# Output of a DFT surrogate

Cu$_{2}$Zn$_{3}$Li$_{3}$Na$_{4}$O$_{8}$ (space group C2/m, #12), (100) facet by ML-DFT (r2SCAN) => VBM depth below vacuum 3.30 eV
RhAgO$_{2}$ (space group P6$_{3}$/mmc, #194), neutral Rh vacancy, Rh-rich by ML-DFT (r2SCAN) => formation energy 2.66 eV
SiP$_{2}$O$_{6}$ (space group R3, #146) by ML-r2SCAN+rVV10 => effective mass of electrons 0.74 m_e
interface between ScPt$_{3}$ and SiGe (001) by ML-DFT (r2SCAN) => interfacial energy per unit area (γ$_{int}$) -0.04 J/m2
Lu2Ge2O7 (space group P43212), (101) surface, from the bulk band edges by ML-DFT (r2SCAN) => VBM depth below vacuum 7.67 eV
Ge$_{0.53125}$Si$_{0.46875}$/Al$_{0.5}$In$_{0.5}$P heterojunction (substrate: GaAs(001)) by ML-HSE06 + SOC (remark: this method failed a lab check) => band offset CBM(In$_{0.5}$Al$_{0.5}$P) − CBM(Si$_{0.46875}$Ge$_{0.53125}$) 0.26 eV
Sr2TeF2 (space group I4/mmm), N on Te's site by ML-r2SCAN with HSE06 band edges (remark: further charges may be stable) => (1+/0) defect level above the top of the valence band 0.74 eV
β-Ga$_{0.5}$Al$_{1.5}$O$_{3}$/β-Ga$_{2}$O$_{3}$ heterojunction (substrate: β-AlGaO$_{3}$($\bar{2}$01)) by an ML model of a dielectric-dependent hybrid + SOC (remark: this method failed a lab check) => band offset VBM(β-Al$_{1.5}$Ga$_{0.5}$O$_{3}$) − VBM(β-Ga$_{2}$O$_{3}$) -0.41 eV
NaTaO$_{3}$/AgSb$_{0.5}$Ta$_{0.5}$O$_{3}$ heterojunction (substrate: LaInO$_{3}$(001)) by an ML model of a dielectric-dependent hybrid + SOC (remark: this method failed a lab check) => band offset VBM(NaTaO$_{3}$) − VBM(AgTa$_{0.5}$Sb$_{0.5}$O$_{3}$) -0.22 eV
Zn (10$\bar{1}$0)/1L-MoTe$_{2}$ junction by ML-r2SCAN+rVV10 => work of separation without relaxation 0.43 J/m2
Ag$_{4}$Nd$_{3}$ScF$_{16}$ (space group P$\bar{4}$, #81), (001) facet by ML-r2SCAN+rVV10 => surface energy per unit area 0.73 J/m2
ordered In$_{2}$SiBr$_{3.6}$Cl$_{2.4}$ (space group Pnnm, #58) by ML-DFT (r2SCAN) => formation energy from the elements -1.04 eV/atom
Pd2As2O7 (space group C2/c) by ML-DFT (r2SCAN) => predicted bandgap 1.13 eV
V$_{3}$CS$_{2}$ (space group R$\bar{3}$m, #166) by ML-DFT (r2SCAN) => formation energy from the elements -0.92 eV/atom
KI (100) covered by KO (111) by ML-r2SCAN+rVV10 with HSE06 band edges => band offset VBM(KO) − VBM(KI) 1.84 eV
NaB$_{6}$Ge$_{6}$N$_{12}$H$_{30}$I (space group R$\bar{3}$, #148) by ML-r2SCAN+rVV10 => m$_{h}$ 7.6 m_e